Machine-learning estimates, not calculations

Task: estimate the ML-predicted r²SCAN+rVV10 result for a film of RhSi(110) on K2S(111) (remark: this method failed a lab check: work of separation).
Answer: work of separation 0.6 J/m²

Q: What does ML-predicted r²SCAN+rVV10 give for a film of YZn(100) on SrRuO3(010)?
A: The work of separation is 5.4 J/m².

Q: What does ML-predicted r²SCAN+rVV10 give for a film of Ti3AlN(100) on AuBr(001) (remark: this method failed a lab check: work of separation)?
A: The work of separation is 1.4 J/m².

Q: What does ML-predicted r²SCAN+rVV10 give for a film of PtGe(011) on Co2MnAl(111)?
A: The work of separation is 3.3 J/m².